Estimates, from a fitted model

# ML-estimated relative permittivity; ML-estimated band-gap energy [eV]; ML-estimated volume per atom [Å³/atom]; ML-estimated ΔH_f [eV/atom]
Cd2O8S3 is 8.7, 4.78, 14.25, -1.43
FeGdO8Sb2 is 16.1, 2.54, 12.15, -2.14
CoNd2O6Ru is 19.8, 0.50, 11.95, -2.55
CGaLi is 15.6, 1.79, 10.77, -0.14
KTa0.22Nb0.78O3 is 176, 3.23, 13.33, -2.81
O4Sr3 is 12.5, 3.81, 16.31, -2.72
AgBC is 12.0, 1.41, 11.18, 0.24
CsCoBr3 (Pm-3m) is 6.7, 2.90, 31.0, -1.32
Ca2Cs2S6Te2Zn is 10.3, 2.36, 28.6, -1.22
Mg1.8Al0.044Fe0.176GeO4 is 8.2, 4.04, 10.94, -2.60
Ca4Y0.8Nd0.2B3O10 is 10.5, 6.26, 12.57, -3.29
Cs6EuSe4 is 7.7, 2.10, 45.1, -1.49
SrLiP3H3N3O6 is 7.7, 6.43, 10.73, -1.85
GdTi0.96Zr0.04TaO6 (Pnma) is 40.6, 3.74, 12.41, -3.42
HNaO4SiSr2 is 10.2, 5.64, 13.81, -2.67
P2S3 is 7.4, 3.11, 23.1, -0.25
BaTe0.02C0.98O3 is 8.3, 5.55, 15.06, -2.53
Be0.56Zn0.44O is 8.1, 5.61, 8.97, -2.54
Nb7O15Si3 is 21.0, 0.97, 12.26, -2.66
OSbTbZn is 25.2, 1.11, 19.63, -1.83
BLi3Ni2O10Ta2 is 14.6, 3.55, 9.83, -2.49
B3LaO10Pb4 is 27.0, 3.56, 14.53, -2.20
CuNb2O8Zr is 29.1, 1.98, 11.38, -2.75
AlP2Rb3 is 10.1, 1.58, 33.0, -0.64